Properties predicted by machine learning for possibly hypothetical materials.

Calculations on triclinic Mn3FeCu7Ge4 (space group P1) with ML-DFT (r2SCAN) yield a shear modulus of 40.3 GPa.

With ML-DFT (r2SCAN), we obtain for YSc3Mg12 (space group P4/mmm) a shear modulus of 25.8 GPa.

With ML-DFT (r2SCAN), we obtain for orthorhombic YBiGeO5 (space group Pbca) a shear modulus of 53 GPa.

With ML-r2SCAN+rVV10, we obtain for NaCl-type RuN a shear modulus of 152 GPa.

With ML-DFT (r2SCAN), we obtain for rhombohedral Au7CdAl2 (space group R-3m) a shear modulus of 19.8 GPa.

With ML-r2SCAN+U, we obtain for NiGa3Si4O16 (space group P-1) a shear modulus of 76 GPa.

Calculations on orthorhombic MgRh2Pt (space group Imma) with ML-DFT (r2SCAN) yield a shear modulus of 97 GPa.

With ML-DFT (PBEsol), we obtain for trigonal Ti2TaC2N (space group P-3m1) a shear modulus of 217 GPa.

Calculations on PdZr2Ni4Si4 (space group Immm) with ML-DFT (r2SCAN) yield a shear modulus of 104 GPa.

With ML-DFT (r2SCAN), we obtain for tetragonal SrZn6Si2 (space group P4/mmm) a shear modulus of 37.5 GPa.

With ML-DFT (r2SCAN), we obtain for orthorhombic Ba3Ga3Si (space group Imm2) a shear modulus of 21.7 GPa.

With ML-r2SCAN+rVV10, we obtain for orthorhombic BaCd2PbSe4 (space group Ama2) a shear modulus of 17.4 GPa.